PrIn2Br5 [Pnma] / ML-r²SCAN+rVV10 / average electron effective mass: 0.9 m₀
AlGaN2(000-1)/HfMo2 interface / ML-r²SCAN with HSE06 band edges (remark: this method failed a lab check) / barrier height Φ_Bn: 1.2 eV